{"formula": "Ca3Mg2Cu2As4", "sg": "#164", "case": "vacancy on the As sublattice (VAs), in the growth that favours it most", "xc": "ML-r2SCAN with HSE06 band edges", "remark": "further charges may be stable", "formation energy with Fermi level in mid gap [eV]": 2.49}
{"formula": "LaMnO3", "sg": "Pm-3m", "case": "neutral Mn vacancy, Mn-rich", "xc": "ML-r2SCAN", "formation energy [eV]": 3.29}
{"formula": "K6CeHf2Fe2P4O22", "sg": "#2", "xc": "ML-HSE06", "electronic permittivity": 3.05}
{"formula": "Pt3Sn(111) on top of BN(0001) (layered boron nitride structure)", "xc": "ML-r2SCAN+rVV10 with HSE06 band edges", "electron barrier [eV]": 3.77}
{"formula": "W3Co/a-HfSiO4 interface", "xc": "ML-r2SCAN", "remark": "a learned potential made the glass; this method failed a lab check", "effective work function [eV]": 4.30}
{"formula": "Cu3Cd", "sg": "#139", "xc": "ML-PBEsol", "phonon-limited resistivity at 300 K [μΩ cm]": 3.14}
{"formula": "Ca3V2O7", "sg": "#4", "xc": "ML-r2SCAN+U", "remark": "without LO-TO splitting", "highest zone-center phonon [cm⁻¹]": 776}
{"formula": "BiPrAl2O8", "sg": "#51", "xc": "ML-r2SCAN+U", "formation energy [eV per atom]": -2.44}
{"formula": "HfZr2GeO8", "sg": "#121", "xc": "ML-r2SCAN", "electronic permittivity": 4.75}
{"formula": "amorphous Ta48Te42Zr10 oxide", "xc": "ML-r2SCAN+rVV10", "remark": "a learned potential made the glass", "density [g/cm³]": 6.46}
{"formula": "Ag10Si4O13", "sg": "#2", "case": "Si-site Al (AlSi)", "xc": "ML-r2SCAN with HSE06 band edges", "remark": "further charges may be stable", "transition level above valence band (0/-1) [eV]": 0.77}
{"formula": "Ccce AuSn4(001) deposited on P3121 BaZnO2(01-12)", "xc": "ML-r2SCAN+rVV10", "remark": "this method failed a lab check", "work of separation [J/m²]": 1.04}
{"formula": "BeCd9Sb3Cl11", "sg": "#76", "xc": "ML-r2SCAN+rVV10", "shear modulus [GPa]": 9.2}
{"formula": "LaMg4Cu2", "sg": "#65", "xc": "ML-r2SCAN", "predicted band gap [eV]": 0.00}
{"formula": "a-La0.71Ta0.29O1.79", "xc": "ML-r2SCAN+rVV10", "remark": "a learned potential made the glass", "density [g/cm³]": 6.91}
{"formula": "V8O9C7", "sg": "#1", "case": "(1-11) slab", "xc": "ML-BEEF-vdW, on RPBE's structures", "adsorption energy of CO by BEEF-vdW [eV]": -0.99}
{"formula": "CeMg2Cu9", "sg": "#194", "xc": "ML-r2SCAN", "predicted band gap [eV]": 0.00}
{"formula": "P4mm PbTiO3(100) on top of Pmc21 InGaN2(010) [wurtzite (10-10)]", "xc": "ML-r2SCAN+rVV10 with HSE06 band edges", "valence offset (film less substrate) [eV]": -0.45}
{"formula": "InP/Zn0.125Mg0.875S0.625Te0.375 on InP(001)", "xc": "ML-HSE06 + spin-orbit coupling", "remark": "this method failed a lab check", "hole barrier from the first layer into the second [eV]": 0.37}
{"formula": "amorphous SiO2/HfO2 with an oxide layer of 50% Ga and 50% Sr, at 10.9×10¹⁴ cations/cm²", "xc": "ML-r2SCAN", "remark": "a learned potential made the glass; this method failed a lab check; the HfO2 is largely crystalline", "threshold shift [V]": -0.619}
{"formula": "Ag2MgSiTe2Se2", "sg": "C2", "xc": "ML-r2SCAN+rVV10", "predicted band gap [eV]": 1.20}
{"formula": "C6H5FAs2O4", "sg": "#7", "xc": "ML-r2SCAN+rVV10", "electron effective mass [electron masses]": 3.4}
{"formula": "junction between La0.5Y0.5Al0.5In0.5O3 and LaY0.5Ga0.5O3, strained to NdGaO3 (001)", "xc": "an ML model of a dielectric-dependent hybrid + spin-orbit coupling", "remark": "this method failed a lab check", "hole barrier from the first layer into the second [eV]": -0.14}
{"formula": "Cs3Zn2Cd8Te3As7", "sg": "#123", "xc": "ML-r2SCAN and r2SCAN+rVV10", "static dielectric constant": 16.0}
{"formula": "Li3Y2Al4GaO11", "sg": "#1", "xc": "ML-r2SCAN", "predicted band gap [eV]": 3.13}
{"formula": "crystalline ZrMo on amorphous HfO2 with 7 O/nm² between them", "xc": "ML-r2SCAN", "remark": "a learned potential made the glass", "unrelaxed work of separation [J/m²]": 3.42}
{"formula": "LaS2N3Cl2", "sg": "R32", "xc": "ML-r2SCAN", "electronic permittivity by r2SCAN": 3.63}
{"formula": "a-Ti0.65Ga0.27Ta0.08O1.905", "xc": "ML-r2SCAN with HSE06's shift", "remark": "a learned potential made the glass; this method failed a lab check", "predicted Tauc gap [eV]": 4.15}
{"formula": "Na8As2Te", "sg": "#12", "xc": "ML-r2SCAN+rVV10", "predicted band gap [eV]": 0.81}
{"formula": "amorphous silicon aluminum oxynitride (Al/(Si+Al) = 0.31, N/(N+O) = 0.13)", "xc": "ML-r2SCAN+rVV10", "remark": "a learned potential made the glass", "formation energy [eV/atom]": -2.72}
{"formula": "Sb2FeO2", "sg": "#139", "case": "iron–antimony anti-site defect pair, charge: 0", "xc": "ML-r2SCAN", "energy to exchange two nearby atoms [eV]": 2.38}
{"formula": "junction between Ga0.875In0.125Sb and Al0.25In0.75Sb, strained to In0.25Al0.75Sb (001)", "xc": "ML-HSE06 + spin-orbit coupling", "remark": "this method failed a lab check", "electron barrier from the first layer into the second [eV]": 0.33}